Surrogate-model predictions

GeO2(100) [P42/mnm] with a Mo2B(101) [I4/mcm] overlayer by ML-estimated r²SCAN+rVV10 (remark: this method failed a lab check: work of separation) -> interface separation energy 2.48 J m⁻²